Estimates for ideal, clean interfaces

- P4/nmm CuMnAs(100) on C2/m Ga2O3(100): ML-estimated r²SCAN+rVV10 (remark: this method failed a lab check: work of separation) separation work 0.82 J/m^2
- orthorhombic Pt$_{3}$Ge$_{2}$ (101) on an α-W (110) substrate: ML-estimated r²SCAN+rVV10 separation work 3.96 J/m^2
- MAX-phase Ti$_{2}$GaN (0001) on a tetragonal SnO$_{2}$ (100) substrate: ML-estimated r²SCAN+rVV10 (remark: this method failed a lab check: work of separation) separation work 5.22 J/m^2
- cubic YPd$_{3}$ (100) on an orthorhombic MgB$_{4}$ (101) substrate: ML-estimated r²SCAN+rVV10 (remark: this method failed a lab check: work of separation) separation work 2.85 J/m^2
- tetragonal Ta$_{2}$Se (001) on a hexagonal TaSi$_{2}$ (0001) substrate: ML-estimated r²SCAN+rVV10 separation work 0.89 J/m^2
- Y$_{2}$Si$_{2}$O$_{7}$ (111) covered by Hf (0001): ML-estimated r²SCAN+rVV10 (remark: this method failed a lab check: a work of adhesion's change between two substrates) ideal work of separation (W$_{sep}$) 1.64 J/m^2
- hexagonal Ti$_{2}$AlC (0001) on a trigonal SrMg$_{2}$As$_{2}$ (10$\bar{1}$1) substrate: ML-estimated r²SCAN+rVV10 (remark: this method failed a lab check: work of separation) separation work 1.8 J/m^2
- Pm-3m YbHg(110) on Fm-3m Co2FeAl(110): ML-estimated r²SCAN+rVV10 separation work 2.42 J/m^2
- TiO$_{2}$ (100) [P4$_{2}$/mnm] on an orthorhombic BaZnOS (110) substrate: ML-estimated r²SCAN+rVV10 separation work 1.17 J/m^2
- rhombohedral Pt$_{3}$Te$_{4}$ (0001) on a fcc Cu (100) substrate: ML-estimated r²SCAN+rVV10 separation work 1.52 J/m^2
- MoSi$_{2}$ (101) covered by Ru (0001): ML-estimated r²SCAN+rVV10 (remark: this method has passed no lab check, and failed one on pairs that react) ideal work of separation (W$_{sep}$) 4.6 J/m^2
- R-3c LaAlO3(10-14) on Fd-3m C(110): ML-estimated r²SCAN+rVV10 separation work 1.22 J/m^2
- cubic CdTe (100) on a rock-salt CdO (100) substrate: ML-estimated r²SCAN+rVV10 separation work 0.64 J/m^2
- cubic ScAs (100) on a rhombohedral LiRhO$_{2}$ (10$\bar{1}$4) substrate: ML-estimated r²SCAN+rVV10 (remark: this method failed a lab check: work of separation) separation work 1.79 J/m^2
- P63/mmc Nb2AlC(0001) on P6/mmm YGa2(11-20): ML-estimated r²SCAN+rVV10 separation work 3.64 J/m^2
- Fm-3m Ac(110) on Pnma CoB(210): ML-estimated r²SCAN+rVV10 separation work 2.87 J/m^2
- tetragonal SrGa$_{4}$ (112) on a β-Mo$_{2}$N (001) substrate: ML-estimated r²SCAN+rVV10 separation work 2.58 J/m^2
- monoclinic Pt$_{5}$Se$_{4}$ (001) on a fcc Rh (111) substrate: ML-estimated r²SCAN+rVV10 separation work 2.29 J/m^2
- CsCl-type SmRh (110) on a cubic K$_{2}$SnCl$_{6}$ (110) substrate: ML-estimated r²SCAN+rVV10 (remark: this method failed a lab check: work of separation) separation work 1.57 J/m^2
- antiperovskite Ti$_{3}$InN (100) on a trigonal Ti$_{2}$O (0001) substrate: ML-estimated r²SCAN+rVV10 separation work 4.15 J/m^2
- anti-ThCr2Si2-type Gd$_{2}$BiO$_{2}$ (101) on a trigonal Te (10$\bar{1}$0) substrate: ML-estimated r²SCAN+rVV10 (remark: this method failed a lab check: work of separation) separation work 0.94 J/m^2
- cubic CoSi$_{2}$ (111) on a rhombohedral RbTbS$_{2}$ (10$\bar{1}$4) substrate: ML-estimated r²SCAN+rVV10 (remark: this method failed a lab check: work of separation) separation work 0.78 J/m^2
- P63/mmc Re(10-10) on Fm-3m Fe3Si(111): ML-estimated r²SCAN+rVV10 separation work 4.85 J/m^2
- Fm-3m Pd(110) on I-42d CuGaS2(101): ML-estimated r²SCAN+rVV10 (remark: this method failed a lab check: work of separation) separation work 2.16 J/m^2